compound, method, remark, estimated optical band gap (Tauc) [eV]
amorphous Hf51La44Al5 oxide, ML-r2SCAN with HSE06's shift, a learned potential made the glass; this method failed a lab check, 5.46
amorphous Al80La20 oxynitride with 44% N, ML-r2SCAN with HSE06's shift, a learned potential made the glass; this method failed a lab check, 4.25
amorphous Hf78Nb17Si5 oxide, ML-r2SCAN with HSE06's shift, a learned potential made the glass; this method failed a lab check, 4.43
amorphous Sb60Ge24Se16, ML-r2SCAN with HSE06's shift, a learned potential made the glass; this method failed a lab check, 0.27
glassy 70TiO2·25BaO·5SrO, ML-r2SCAN with HSE06's shift, a learned potential made the glass; this method failed a lab check, 4.36
glassy 50.4Al2O3·47.3HfO2·2.3In2O3, ML-r2SCAN with HSE06's shift, a learned potential made the glass; this method failed a lab check, 5.56
glassy Hf0.45Mg0.39Zr0.16O0.891N0.48, ML-r2SCAN with HSE06's shift, a learned potential made the glass; this method failed a lab check, 3.61
glassy 71ZrO2·16.1Bi2O3·12.9Ta2O5, ML-r2SCAN with HSE06's shift, a learned potential made the glass; this method failed a lab check, 4.17
glassy Sn14Ge30Se22S34, ML-r2SCAN with HSE06's shift, a learned potential made the glass; this method failed a lab check, 1.34
glassy As19Sb37Te30Se14, ML-r2SCAN with HSE06's shift, a learned potential made the glass; this method failed a lab check, 0.62
amorphous Si53Sn35Ni12 oxide, ML-r2SCAN with HSE06's shift, a learned potential made the glass; this method failed a lab check, 3.83
glassy 62.6La2O3·37.4HfO2, ML-r2SCAN with HSE06's shift, a learned potential made the glass; this method failed a lab check, 5.11
amorphous Hf53Si47 oxynitride with 43% N, ML-r2SCAN with HSE06's shift, a learned potential made the glass; this method failed a lab check, 3.91
glassy Si0.76Mg0.24O0.185N1.05, ML-r2SCAN with HSE06's shift, a learned potential made the glass; this method failed a lab check, 4.64
glassy 31.6Ta2O5·39.5GeO2·28.9SiO2, ML-r2SCAN with HSE06's shift, a learned potential made the glass; this method failed a lab check, 5.09
glassy Al0.68Hf0.26Zn0.06O0.734N0.577, ML-r2SCAN with HSE06's shift, a learned potential made the glass; this method failed a lab check, 3.99
amorphous Hf58Si33Fe9 oxynitride with 50% N, ML-r2SCAN with HSE06's shift, a learned potential made the glass; this method failed a lab check, 3.51
glassy 51.5Al2O3·42.7Sc2O3·5.8TiO2, ML-r2SCAN with HSE06's shift, a learned potential made the glass; this method failed a lab check, 4.90
amorphous Nb81B19 oxide, ML-r2SCAN with HSE06's shift, a learned potential made the glass; this method failed a lab check, 4.19
glassy 86Sc2O3·10Y2O3·4Ta2O5, ML-r2SCAN with HSE06's shift, a learned potential made the glass; this method failed a lab check, 5.28
amorphous Si47P22B16Co15 oxide, ML-r2SCAN with HSE06's shift, a learned potential made the glass; this method failed a lab check, 5.34
amorphous Ta53Se17Ba16Si14 oxide, ML-r2SCAN with HSE06's shift, a learned potential made the glass; this method failed a lab check, 4.68
glassy 69GeO2·31SrO, ML-r2SCAN with HSE06's shift, a learned potential made the glass; this method failed a lab check, 4.39
amorphous Se50Si39P11 oxide, ML-r2SCAN with HSE06's shift, a learned potential made the glass; this method failed a lab check, 4.71
glassy 67.8SiO2·11.1Al2O3·21.1BaO, ML-r2SCAN with HSE06's shift, a learned potential made the glass; this method failed a lab check, 6.47
glassy Sn0.4Si0.37La0.23O0.884N0.667, ML-r2SCAN with HSE06's shift, a learned potential made the glass; this method failed a lab check, 3.10
glassy 88.9SiO2·11.1Na2O, ML-r2SCAN with HSE06's shift, a learned potential made the glass; this method failed a lab check, 6.63
glassy 32.9Ta2O5·60.1ZrO2·7Y2O3, ML-r2SCAN with HSE06's shift, a learned potential made the glass; this method failed a lab check, 4.83
glassy 50.4La2O3·30.1TiO2·19.5SiO2, ML-r2SCAN with HSE06's shift, a learned potential made the glass; this method failed a lab check, 4.76
glassy 71.6HfO2·23.2MgO·5.3Al2O3, ML-r2SCAN with HSE06's shift, a learned potential made the glass; this method failed a lab check, 5.60
glassy Y25As23Te52, ML-r2SCAN with HSE06's shift, a learned potential made the glass; this method failed a lab check, 1.19
amorphous Si54B37Al9 oxynitride with 32% N, ML-r2SCAN with HSE06's shift, a learned potential made the glass; this method failed a lab check, 5.49